However they are worded, all statements below give machine-learned estimates of the named method's results, not calculations or measurements. Some random noise has been added.

Going by surrogate HSE06, the pair dissociation energy (energy needed to split the neutral pair into isolated neutral defects) for a single Mg atom replacing Si with Cd substituting for Si as its nearest neighbour in SiGe should be about 0.72 eV.
Surrogate HSE06 | the first-neighbour pair formed by Se substituting for Ge and the Cu_i defect in Ge (Fd-3m) | binding energy (energy released when two neutral defects form a neutral pair) | 0.65 eV
The surrogate HSE06 prediction for the defect-pair binding energy of the first-neighbour pair formed by Mg on a host lattice site and Ga at a site normally held by Si in silicon (remark: all defects neutral) is 0.4 eV.
The table lists the surrogate HSE06 total complex binding energy (summed formation energies of the neutral constituents minus that of the neutral cluster) for the Be2SbV complex in germanium as about 3.0 eV.
Checked the surrogate HSE06 binding energy for a single Cd atom replacing Ge next to substitutional Au on the Si site in SiGe, ordered as zinc blende (the real alloy is random) (remark: all defects neutral) and got 1.1 eV.
Going by surrogate HSE06, the binding energy (energy released when two neutral defects form a neutral pair) for the Be_Si substitutional defect and Na occupying one Si site in adjacent positions in the silicon lattice should be 1.64 eV.
Within surrogate HSE06, the pair binding energy (neutral charge states, negative if unbound) for the Cd_Si substitutional defect paired with the vanadium interstitial at nearest-neighbour distance in SiGe, ordered as zinc blende (the real alloy is random) comes to 1.6 eV.
Within surrogate HSE06, the pair dissociation energy (energy needed to split the neutral pair into isolated neutral defects) for the H_i defect as a nearest neighbour of one Zr atom in place of a host Si atom in SiGe, ordered as zinc blende (the real alloy is random) comes to about 1.19 eV.
For a defect pair in Si with an extra Zr atom between lattice sites next to one Pd atom in an interstitial position, the surrogate HSE06 association energy (energy released on pairing, with all species neutral) is 0.80 eV.
Result for the vacancy-dopant cluster N2GeV in Si (Fd-3m) (remark: all defects neutral), surrogate HSE06 level, total vacancy-dopant binding energy: about 5.7 eV.
